Surrogate-model predictions

[estimated r2SCAN+rVV10] ScB12(100)/Bi2TeO6(010) stack (remark: this method failed a lab check: work of separation): interfacial work of separation = 2.8 J/m^2